Estimates, from a fitted model

For each compound: ML-estimated elastic constant C33 [gigapascals]; ML-estimated bulk modulus [GPa]; ML-estimated ΔH_f [eV/at.]
Rb3NaCr2O8 (rubidium sodium chromium oxide) is 58 30.7 -2.07
intermetallic NdGaPt4 is 282 178 -0.83
Ho0.3Gd0.7Ni5 is 279 146 -0.29
GdMn2Si0.3Al0.7Ge is 164 89 -0.55
Al0.99Zn0.01CO3 is 179 128 -2.39
Ca2TiZn2C4O14 is 124 97 -2.21
B2CCo2Nd is 287 179 -0.44
RbCoBr3 (rubidium cobalt bromide) is 35.3 16.8 -1.28